These calculated values have been blurred a little, so none is exact.

At the approximate hybrid DFT (HSE06) level, the pairing energy (neutral defects, positive if bound) for a beryllium–chlorine defect pair (Be_Ga–Cl_O) in β-gallium sesquioxide is about 4.6 eV.
The pairing energy (neutral defects, positive if bound) that approximate hybrid DFT (HSE06) assigns to a magnesium–copper defect pair (Mg_Al–Cuᵢ) in alpha-aluminum(III) oxide (remark: Mg_Al–Cu_i can rearrange into a lower defect) is 7.86 eV.
Modelling a lanthanum–nitrogen defect pair (La_Zr–N_O) in ordered Hf₀.₅Zr₀.₅O₂ (Pc, ordered mixed crystal) with approximate hybrid DFT (HSE06), one finds that the pairing energy (neutral defects, positive if bound) is 1.56 eV.
For an antimony–vacancy defect pair (Sb_Sn–V_Sn) in cassiterite (tin(IV) oxide) (remark: the host may rearrange around Sb_Sn–v_Sn(0); Sb_Sn–v_Sn can rearrange into a lower defect; v_Sn(0) can rearrange into a lower defect; the host may rearrange around v_Sn(0); v_Sn can rearrange into a lower defect), approximate hybrid DFT (HSE06) gives the pairing energy (neutral defects, positive if bound) as 2.25 eV.
Applied to a chlorine–sodium defect pair (Cl_S–Na_Zn) in zinc-blende ZnS (F4̄3m), approximate hybrid DFT (HSE06) gives the pairing energy (neutral defects, positive if bound) as about 4.5 eV.
Within the approximate hybrid DFT (HSE06) approximation, the pairing energy (neutral defects, positive if bound) for an arsenic–beryllium defect pair (As_B–Be_B) in cubic boron monoarsenide takes the value about 1.86 eV.
For an arsenic–hydrogen defect pair (As_N–Hᵢ) in wurtzite gallium mononitride (P6₃mc), the pairing energy (neutral defects, positive if bound) at the approximate hybrid DFT (HSE06) level of theory is -0.09 eV.
What does approximate hybrid DFT (HSE06) give for the pairing energy (neutral defects, positive if bound) of a fluorine–oxygen defect pair (F_C–Oᵢ) in 4H-carborundum (P6₃mc)? 4.95 eV.
Applied to an aluminum–lutetium defect pair (Al_Hf–Lu_Hf) in monoclinic hafnium(IV) oxide (remark: the host may rearrange around Al_Hf–Lu_Hf(0)), approximate hybrid DFT (HSE06) gives the pairing energy (neutral defects, positive if bound) as 1.6 eV.
In this work, the pairing energy (neutral defects, positive if bound) for a gallium–gallium defect pair (Ga_In–Ga_In) in bixbyite diindium trioxide at the approximate hybrid DFT (HSE06) level is 0.03 eV.
For an oxygen–tantalum defect pair (O_Se–Ta_W) in 2H-tungsten(IV) selenide (P6₃/mmc), approximate hybrid DFT (HSE06) gives the pairing energy (neutral defects, positive if bound) as 0.70 eV.
As for Si on Hf's site next to interstitial H in HfSiO4 (I41/amd), the pairing energy (neutral defects, positive if bound) with approximate hybrid DFT (HSE06) comes out at 2.91 eV.
Approximate hybrid DFT (HSE06) puts the pairing energy (neutral defects, positive if bound) for a silicon–yttrium defect pair (Si_Al–Y_Al) in α-aluminum(III) oxide at about 0.10 eV.
Result for an aluminum–germanium defect pair (Al_In–Ge_In) in bixbyite diindium trioxide (Ia3̄), approximate hybrid DFT (HSE06) level, pairing energy (neutral defects, positive if bound): about -0.19 eV.
The approximate hybrid DFT (HSE06) data give the pairing energy (neutral defects, positive if bound) for a gold–bismuth defect pair (Au_Si–Bi_Si) in diamond cubic elemental silicon as 1.33 eV.
